# Surrogate-model predictions for possibly hypothetical materials

Al0.375Ga0.625P0.5Sb0.5/AlAs on InP(001) was studied in ML-HSE06 + spin-orbit coupling (remark: this method failed a lab check), where its Ec(AlAs) - Ec(Al0.375Ga0.625P0.5Sb0.5) equals -0.2 eV.